Estimated by a model fitted to DFT

Q: What does estimated r2SCAN meta-GGA give for nickel hopping between interstitial positions in 3C-SiC [F-43m] (doubly positive)?
A: The migration barrier is 2.84 eV.